{"compound": "Se2Zn4SnRe3", "space_group": "P-4m2", "method": "ML-r²SCAN", "interband part of Im ε(ω) at a photon energy of 1 eV": 7.9}
{"compound": "Hf₂Ga₂O₇", "space_group": "C2/c, No. 15", "method": "ML-r²SCAN", "infrared intensity I_IR of the strongest IR-active phonon [km/mol]": 1499}
{"compound": "Ru₇Si₃", "space_group": "P6₃mc, No. 186", "method": "ML-r²SCAN", "DOS at the Fermi level [per eV per atom]": 0.80}
{"compound": "Sn₂ZnMgTe₂O₁₂", "space_group": "P321, No. 150", "method": "ML-r2SCAN shifted to the HSE06 gap", "n at 589 nm": 1.95}